Machine-learning estimates, not calculations

rhombohedral LaAlO3, Y_La substitutional defect with a vacancy left by a missing Al atom as its nearest neighbour by ML-HSE06 => binding energy (positive if they attract) (Y_La(0) + v_Al(0) → Y_La–v_Al(0)) 0.16 eV
monoclinic HfO2, Na interstitial beside a Ti atom occupying a Hf site by estimated HSE06 => binding energy for all-neutral constituents 2.52 eV
alpha-Al2O3 (R-3c), Mo on Al's site next to P on O's site by ML-predicted HSE06 => binding energy of the pair in charge state +8 -3.77 eV
diamond cubic Si (Fd-3m), first-neighbour pair formed by Ge substituting for Si and one Li atom in place of a host Si atom by estimated HSE06 => complex binding energy for total charge 0 0.3 eV
c-BN, Na occupying one B site adjacent to the N vacancy by surrogate HSE06 => neutral complex dissociation energy 7.87 eV
4H-SiC, C_Si substitution next to palladium replacing a silicon atom by surrogate HSE06 => association energy for C_Si(0) + Pd_Si(-2) → C_Si–Pd_Si(-2) 0.15 eV
β-Ga2O3 (C2/m), nearest-neighbour configuration of C on the O sublattice and substitutional Y on the Ga site by estimated HSE06 => charge-conserving binding energy for C_O(+1) + Y_Ga(0) → C_O–Y_Ga(+1) 0.14 eV
tetragonal SrTiO3, complex of P at a site normally held by Ti and Si substituting for Sr at nearest-neighbour separation by ML-HSE06 => binding energy for P_Ti(0) + Si_Sr(0) → P_Ti–Si_Sr(0) 0.38 eV
bulk 2H-WSe2, As_Se-Lu_W pair by surrogate HSE06 => E_B (neutral) 0.6 eV
zincite (ZnO), Cl substituting for O beside an As atom occupying a Zn site by ML-HSE06 => Fermi-level-dependent binding energy at the valence band's top -1.78 eV
α-quartz SiO2, complex of substitutional C on the Si site and As occupying one O site at nearest-neighbour separation by ML-estimated HSE06 => binding energy associated with As_O(+2) + C_Si(+1) → As_O–C_Si(+3) 3.53 eV
zinc-blende InP, complex of B replacing an In atom and an extra, interstitial N atom by ML-predicted HSE06 => pair binding energy for a Fermi level at mid-gap 0.73 eV